1. TiS2(0001) (P-3m1) covered by KErS2(0001) (R-3m): ML-r²SCAN+rVV10 (remark: this method failed a lab check) work of separation 0.5 J/m²